Estimates, from a fitted model

# ML-estimated band gap [electron volts]; ML-estimated mean atomic volume [Å³/atom]; ML-estimated bulk modulus [gigapascals]
yttrium niobium bismuth oxide (YNb2BiO8) is 3.41, 13.04, 132
AgSbGe2S6 is 2.02, 22.5, 27.5
Cd3As0.16P1.84 is 0.55, 23.4, 64
GaAs2S4Cl is 2.36, 24.6, 16.4
RbH2Cl3O9 is 7.87, 14.56, 15.4
potassium copper sulfide (K1.8Cu0.2S2) is 1.92, 28.8, 20.5
Mg2O3 is 5.94, 9.57, 146
Al0.24In0.76As is 0.93, 26.4, 62
Nb4CdH8C2S2Br2 is 1.92, 14.00, 34.3
Tl0.95Ag0.05Se is 0.86, 28.5, 27.5
CoBi38O58 is 2.75, 16.40, 59
Cu0.32Sb0.4Bi1.6Se3 is 0.64, 27.5, 40.1
strontium aluminum tin sulfide (SrAl2SnS6) is 2.78, 23.3, 36.2
cadmium silver aluminum selenide (Cd2AgAlSe4) is 1.86, 25.9, 53
Sn2SbS1.44Se0.56I3 [Cmcm, orthorhombic] is 1.54, 33.2, 21.5
erbium silver molybdenum oxide (ErAgMo2O8) is 3.00, 13.37, 99
sodium bismuth arsenide (NaBiAs3) is 0.78, 26.6, 30.1
LiGaS0.8O1.2 is 4.43, 14.15, 71
In1.83Zn0.17O3 [Ia-3] is 3.47, 12.82, 176
NiCdAlRbSe4 is 1.38, 26.9, 27.7
Sn0.45Ge0.55O2 is 4.02, 10.56, 221
zinc indium telluride (ZnIn8Te13) is 1.09, 34.4, 28.3
Cd0.02Mn0.98AsO4 is 2.27, 12.04, 74
Sb2S0.01Se2.99 is 1.15, 27.1, 30.3